{"compound": "scandium vanadium carbide ScV5C6", "space_group": "C2/m, #12", "system": "(40-1) surface plane", "method": "ML-RPBE", "RPBE Ead(OOH) [eV]": 3.15}
{"compound": "monolayer MoTe2 on ZrTe2", "method": "ML-r2SCAN+rVV10 with HSE06 band edges", "remark": "this method failed a lab check", "n-type Schottky barrier [eV]": 1.17}
{"compound": "Bi2O3", "space_group": "Pccn", "system": "Pb on Bi's site", "method": "ML-r2SCAN with HSE06 band edges", "remark": "further charges may be stable", "trap level Et − Ev (0/−1) [eV]": 0.83}
{"compound": "Sn(100)–ML BiOBr interface", "method": "ML-r2SCAN+rVV10 with HSE06 band edges", "remark": "this method failed a lab check", "n-type Schottky barrier [eV]": -0.33}